These calculated values have been blurred a little, so none is exact

1. cubic diamond (C), As substituting for C and the As_C substitutional defect side by side: approximate HSE06 (remark: As_C–As_C(-1) has rearranged away from the named sites; the host may rearrange around As_C–As_C(-1); As_C–As_C(-1) may not be converged) binding energy for As_C(0) + As_C(0) + e⁻ → As_C–As_C(-1) 1.61 eV
2. zinc-blende ZnS, interstitially diffusing Zr in charge state +2: approximate r2SCAN rate-limiting migration barrier (in all three dimensions) 0.59 eV